At the ML-r2SCAN+U level, Sb<sub>3</sub>Sn<sub>2</sub>O<sub>7</sub> (Cm, No. 8) shows an electron band mass of 1.1 m_e.

At the ML-r²SCAN level, the GdCo<sub>3</sub>O<sub>6</sub>(0 0 1) surface (C2/c, No. 15) shows an ionisation energy of 2.7 eV.